Surrogate-model predictions

Task: estimate the estimated r2SCAN+rVV10 result for P63/mmc AuSn(10-11) on I4/mmm WSi2(001).
Answer: work of separation per unit area 2.14 J/m²